Surrogate-model predictions

With estimated HSE06, we obtain for the zirconium-sulfur pair (ZrHf–SO) in ferroelectric orthorhombic HfO2 an E_bind (S_O⁺² + Zr_Hf⁰ -> (S_O–Zr_Hf)⁺², isolated defects minus complex) of 0.01 eV.
Calculations on the chlorine-vacancy pair (Cl_i–V_Sn) in rutile SnO2 (space group P42/mnm) with ML-predicted HSE06 yield an E_bind (neutral defects, isolated defects minus complex) of 3.82 eV.
Calculations on the lutetium-gallium pair (LuAl–GaAl) in alpha-Al2O3 with ML-predicted HSE06 yield an E_bind (Ga_Al⁻² + Lu_Al⁰ -> (Ga_Al–Lu_Al)⁻², isolated defects minus complex) of 0.53 eV.
Calculations on the tin-phosphorus pair (SnGe–PGe) in alpha-quartz GeO2 (space group P3121) with surrogate HSE06 yield an E_bind (n-type limit, E_F = E_c, isolated defects minus complex) of 1.15 eV.
Calculations on a vanadium interstitial paired with aluminum-site iron in wurtzite AlN with ML-HSE06 yield an E_bind (E_F = E_v + E_g/2, isolated defects minus complex) of 1.43 eV.
Calculations on the sulfur-hafnium pair (SO–HfIn) in c-In2O3 with ML-HSE06 yield an E_bind (Hf_In⁺¹ + S_O⁺⁶ -> (Hf_In–S_O)⁺⁷, isolated defects minus complex) of -1.72 eV.
Calculations on the copper-cadmium pair (CuGa–CdGa) in zincblende GaAs (space group F-43m) with ML-predicted HSE06 yield an E_bind (neutral defects, isolated defects minus complex) of 0.19 eV.
With ML-HSE06, we obtain for the titanium-tellurium pair (TiGa–TeP) in zincblende GaP an E_bind (n-type limit, E_F = E_c, isolated defects minus complex) of 0.83 eV.
With ML-predicted HSE06, we obtain for the tungsten-indium pair (WZr–InZr) in monoclinic ZrO2 an E_bind (In_Zr⁻¹ + W_Zr⁺² -> (In_Zr–W_Zr)⁺¹, isolated defects minus complex) of 0.6 eV.
Calculations on the fluorine-nitrogen pair (F_i–N_O) in beta-Ga2O3 (space group C2/m) with estimated HSE06 yield an E_bind (N_O⁺² + F_i⁰ -> (N_O–F_i)⁺², isolated defects minus complex) of 1.63 eV.
With ML-HSE06, we obtain for the zinc-germanium pair (ZnSi–GeSi) in 4H-SiC (space group P63mc) an E_bind (Ge_Si⁰ + Zn_Si⁻² -> (Ge_Si–Zn_Si)⁻², isolated defects minus complex) of -0.08 eV.
With ML-estimated HSE06, we obtain for the beryllium-selenium pair (Be_i–Se_S) in 2H-MoS2 (space group P63/mmc) an E_bind (neutral defects, isolated defects minus complex) of 0.04 eV.
Calculations on the tellurium-indium pair (TeAs–InAl) in zincblende AlAs (space group F-43m) with surrogate HSE06 yield an E_bind (In_Al⁰ + Te_As⁺¹ -> (In_Al–Te_As)⁺¹, isolated defects minus complex) of 0.04 eV.
With surrogate HSE06, we obtain for the vacancy-sodium pair (VZn–NaZn) in monoclinic InGaZnO4 (space group P2/m) (long-range-ordered alloy) an E_bind (neutral defects, isolated defects minus complex) of 1.78 eV.
Calculations on Cl on F's site next to interstitial O in CaF2 (space group Fm-3m) with ML-HSE06 yield an E_bind (Cl_F⁰ + O_i⁻² -> (Cl_F–O_i)⁻², isolated defects minus complex) of 0.6 eV.
Calculations on the carbon-vacancy pair (C_i–V_Si) in Si-I with ML-predicted HSE06 yield an E_bind (neutral defects, isolated defects minus complex) of 3.23 eV.